Surrogate-model predictions for materials that may not exist (not first-principles results):

amorphous Sc0.8B0.2O1.5 on InP; ML-r2SCAN with hybrid band edges (remark: a learned potential made the glass; this method failed a lab check); conduction band lineup (Sc$_{0.8}$B$_{0.2}$O$_{1.5}$ measured from InP) 2.9 eV
BiY$_3$La$_2$K$_6$Te$_{12}$ (#14); ML-r2SCAN+rVV10; rigidity modulus 18 GPa
InV$_5$B$_6$PS$_2$(11$\bar{2}$0) surface (#156); ML-r2SCAN; E$_{surf}$ 2.0 J m-2
amorphous gallium lanthanum oxynitride (La/(Ga+La) = 0.36, N/(N+O) = 0.29); an ML model of a learned potential; mass per unit volume 5.2 g cm⁻³
CsCl-type SmRh(111)/monoclinic NbAs$_2$(001) interface; ML-r2SCAN+rVV10 (remark: this method failed a lab check); work per unit area to separate the interface into two free surfaces 3.5 J m-2
AuCu$_2$In$_4$VLa (#38); ML-r2SCAN; rigidity modulus 42 GPa
IrSn deposited on 4H-SiC(000$\bar{1}$); ML-r2SCAN; γ$_{int}$ 1.1 J m-2
AgNi$_5$Ge (#123); ML-r2SCAN; bulk modulus B 171 GPa
interface between K(110) and CrB-structured NbB(010); ML-r2SCAN+rVV10 (remark: this method failed a lab check); reversible work per unit area to separate the interface into two free surfaces 0.9 J m-2
Mo$_2$Zr$_6$O(010) surface (#12); ML-r2SCAN; E$_{surf}$ 1.9 J m-2
VYSe$_3$ bilayer; ML-r2SCAN+rVV10 (remark: this method failed a lab check); energy per unit area required to separate the layers 0.33 J m-2
a-Ta$_{0.83}$Sc$_{0.17}$O$_{2.33}$; ML-r2SCAN with HSE06's shift (remark: a learned potential made the glass; this method failed a lab check); predicted Tauc band gap 4.7 eV
AlBaIO$_6$ (#149); ML-HSE06; predicted electronic band gap 4.8 eV
Ba2BiIrO6 (P-1); ML-r2SCAN; hole effective mass m$_p$* 3.0 m0
ZrIr3 on ZnO(0001); ML-r2SCAN with HSE06 band edges (remark: this method failed a lab check); Schottky barrier height for electrons -0.7 eV
Cs$_5$SiAg$_2$I$_9$ (#148); ML-r2SCAN and r2SCAN+rVV10; clamped-ion dielectric permittivity ε(∞) 3.7
ZnLiCsO$_2$ (#119); ML-r2SCAN; CBM effective mass 0.4 m0
ZrNaRbF$_6$ (#163); ML-HSE06; predicted electronic band gap 9.2 eV
amorphous SiO$_2$/HfO$_2$ with a mixed-oxide dipole layer (75% Te, 25% La); ML-r2SCAN (remark: a learned potential made the glass; this method failed a lab check; the HfO2 is largely crystalline); threshold voltage shift ΔV$_{th}$ -0.73 V
Fe$_2$Mn$_2$Zn$_4$Sm$_4$Ba$_4$O$_{21}$ (#115), oxygen vacancy (V$_\text{O}$), in the growth that favours it most; ML-r2SCAN with HSE06 band edges (remark: further charges may be stable); formation energy (E$_F$ = E$_g$/2) 0.2 eV
a-B$_{0.64}$Nb$_{0.36}$O$_{1.86}$; ML-r2SCAN+rVV10 (remark: a learned potential made the glass); Young's modulus E 48 GPa
tetragonal YSi$_2$(101) deposited on rhombohedral Bi$_2$Te$_3$(0001); ML-r2SCAN+rVV10 with HSE06 band edges (remark: this method failed a lab check); Schottky barrier height for electrons -0.8 eV
Pd$_3$K$_2$Ge (#166); ML-PBEsol + SOC; intrinsic resistivity at 300 K 22 μΩ cm
tetragonal BaZrN$_2$(001)/tetragonal SnO$_2$(100) heterostructure; ML-r2SCAN+rVV10 with HSE06 band edges; valence band lineup (BaZrN$_2$ measured from SnO$_2$) 3.1 eV
Ga$_3$RhLa$_4$ (#25); ML-r2SCAN; free-carrier plasma frequency 2.5 eV
erbium dihydride/InGaAs2 (110); ML-r2SCAN with HSE06 band edges (remark: this method failed a lab check; 4f levels left out); Schottky barrier height for electrons -0.2 eV
amorphous Pb71B16Cu7Ca6 oxide; ML-r2SCAN (remark: a learned potential made the glass); total dielectric constant (electronic + ionic) 18
monolayer SnO supported on Rh(100); ML-r2SCAN+rVV10; unrelaxed work of separation W$_{sep}$ 2.7 J m-2
a-Te$_{0.92}$Ga$_{0.08}$; ML-r2SCAN+rVV10 (remark: a learned potential made the glass); Young's modulus E 20 GPa
monolayer GeS supported on Ir(111); ML-r2SCAN+rVV10 with HSE06 band edges (remark: this method failed a lab check); Schottky barrier height for electrons 1.0 eV
monolayer MoTe$_2$ supported on Pd(111); ML-r2SCAN+rVV10 with HSE06 band edges (remark: this method failed a lab check); Schottky barrier height for electrons 0.9 eV
Mn$_2$OBr$_2$(001) surface (#139), from the bulk band edges; ML-r2SCAN+U; VBM depth below vacuum 6.3 eV